Estimates for ideal, clean interfaces

Pd3Sn(100) (Pm-3m)/YbIn(100) (Pm-3m) / estimated r2SCAN+rVV10 / W_sep: 3.46 J/m^2
La2BiO2(101) (I4/mmm)/LaOCl(001) (P4/nmm) / estimated r2SCAN+rVV10 (remark: this method failed a lab check: work of separation) / W_sep: 0.45 J/m^2
YPt3(110) (Pm-3m)/Cu6Sn5(100) (C2/c) / estimated r2SCAN+rVV10 / W_sep: 3.33 J/m^2
Cr2AlC(0001) (P63/mmc)/Li3As(10-10) (P63/mmc) / estimated r2SCAN+rVV10 (remark: this method failed a lab check: work of separation) / W_sep: 1.74 J/m^2
I4/mmm In(110) on P-3m1 Ta2C(01-11) / estimated r2SCAN+rVV10 / W_sep: 2.22 J/m^2
HoTl(100) (Pm-3m)/WSi2(110) (I4/mmm) / estimated r2SCAN+rVV10 / W_sep: 3.24 J/m^2
R-3m PtCoO2(11-20) on Fm-3m LiH(100) / estimated r2SCAN+rVV10 (remark: this method failed a lab check: work of separation) / W_sep: 1.87 J/m^2
CaCN2(01-12) (R-3m)/CuGaO2(01-12) (R-3m) / estimated r2SCAN+rVV10 / W_sep: 0.76 J/m^2
Co2MnAl(110) (Fm-3m)/Nb2GaC(0001) (P63/mmc) / estimated r2SCAN+rVV10 / W_sep: 4.76 J/m^2
Cr(110)–CdF2(111) (fluorite type) interface / estimated r2SCAN+rVV10 (remark: this method failed a lab check: a work of adhesion's change between two substrates) / W_sep: 1.74 J/m^2
Pm-3m MgAu(111) on P-3m1 Ta2C(0001) / estimated r2SCAN+rVV10 / W_sep: 3.08 J/m^2
Au(111) (Fm-3m)/YCu5(0001) (P6/mmm) / estimated r2SCAN+rVV10 / W_sep: 3.35 J/m^2